Predictions of a model fitted to DFT.

Calculations on Hg$_2$Tl$_2$MgS$_4$ (P$\bar{1}$) with ML-r2SCAN+rVV10 yield a κ$_L$,min of 0.311 W/m·K.
With ML-r2SCAN, we obtain for La2PdCu (P21/m) (remark: probably metallic, and in good metals electrons carry most of the heat) a κ$_L$,min of 0.360 W/m·K.
With ML-r2SCAN, we obtain for Li$_3$Ag$_5$S$_4$ (P1) a κ$_L$,min of 0.582 W/m·K.
Calculations on CaGd2O4 (Pnma) with ML-r2SCAN yield a κ$_L$,min of 0.99 W/m·K.
Calculations on FeNiMgBiO$_6$ (Pc) with ML-r2SCAN+U yield a κ$_L$,min of 1.50 W/m·K.
With ML-r2SCAN, we obtain for Y$_5$Sb$_4$S (C2/m) (remark: probably metallic, and in good metals electrons carry most of the heat) a κ$_L$,min of 0.619 W/m·K.
Calculations on Cd3Ga2Sb3 (P-3m1) with ML-r2SCAN+rVV10 (remark: probably metallic, and in good metals electrons carry most of the heat) yield a κ$_L$,min of 0.384 W/m·K.
With ML-r2SCAN, we obtain for Lu$_2$PtBa$_5$O (Cmc2$_1$) (remark: probably metallic, and in good metals electrons carry most of the heat) a κ$_L$,min of 0.221 W/m·K.